Machine-learning estimates, not calculations

With ML-HSE06, we obtain for the Sn_Ge-Cu_i complex in germanium a binding energy when E_F lies at the conduction band's bottom of 0 eV.
Calculations on Al on Zn moving with a neighbouring V_Zn carrying total charge -1 in ZnS [F-43m] (zinc-blende) with estimated r2SCAN yield an energy barrier for diffusion (excluding formation) of 1.63 eV.
With ML-estimated HSE06, we obtain for the Mo_Ge substitutional defect in the first coordination shell of the Al-on-Ge substitution in rutile GeO2 an association energy for Al_Ge(-1) + Mo_Ge(+1) → Al_Ge–Mo_Ge(0) of 0.52 eV.
Calculations on As on N's site next to interstitial F in wurtzite GaN with ML-predicted HSE06 (remark: shallow levels aren't counted) yield a transition level above valence band (+1/-1) of 1.25 eV.
Calculations on the Ca-on-Mg substitution paired with Al at a site normally held by Mg at nearest-neighbour distance in periclase (MgO) with estimated HSE06 yield a fixed-charge binding energy for Al_Mg(+1) + Ca_Mg(0) → Al_Mg–Ca_Mg(+1) of 0 eV.
Calculations on Li in an interstitial position neighboring vanadium in an interstitial position in quartz (SiO₂) [P3₂21] with ML-estimated hybrid DFT (HSE06) (remark: shallow levels aren't counted) yield a transition level above valence band (+3/+2) of 2.6 eV.
With ML-estimated r2SCAN, we obtain for niobium migration by the interstitial mechanism in AlAs [F-43m] (zinc-blende, charge +5) a migration barrier of 2.39 eV.
Calculations on interstitial Ni in the first coordination shell of C at a site normally held by O in rutile SnO2 with ML-predicted HSE06 yield a fixed-charge binding energy (q = +1) of 1.85 eV.
With ML-HSE06, we obtain for substitutional barium on the hafnium sublattice paired with substitutional hafnium on the oxygen sublattice in monoclinic HfO2 (remark: shallow levels aren't counted) a transition level for -1/-2 relative to the VBM of 4.43 eV.
With ML-estimated HSE06, we obtain for Sn on Ca's site next to Ti on Ca's site in fluorite CaF2 (remark: shallow levels aren't counted) a 0/-2 thermodynamic level (from VBM) of 8.21 eV.
With estimated HSE06, we obtain for substitutional Re on the Si sublattice next to a K atom at an interstitial site in β-Si3N4 [P63/m] (remark: shallow levels aren't counted) a 0/-1 thermodynamic level (from VBM) of 4.32 eV.
Calculations on As on C's site next to Au on C's site in diamond with ML-HSE06 yield a defect-pair binding energy for As_C(+1) + Au_C(-3) → As_C–Au_C(-2) of 3.8 eV.
With ML-HSE06, we obtain for the 1NN complex of Mo occupying one Ga site with one N atom in an interstitial position in β-Ga2O3 a binding energy (positive if they attract) (Mo_Ga(0) + N_i(-1) → Mo_Ga–N_i(-1)) of 0.53 eV.
Calculations on Re substituting for W and substitutional Al on the W site on neighbouring sites in bulk 2H-WS2 with ML-predicted HSE06 (remark: shallow levels aren't counted) yield a -1/-2 level relative to the VBM of 0.59 eV.
Calculations on interstitial cobalt diffusion in YF3 [Pnma] (orthorhombic, charge +1) with ML-estimated HSE06 yield a migration barrier of 1.33 eV.
Calculations on a single As atom replacing N adjacent to a single Mg atom replacing Al in wurtzite AlN [P63mc] with ML-estimated HSE06 yield a binding energy, neutral complex from neutral partners of 1.48 eV.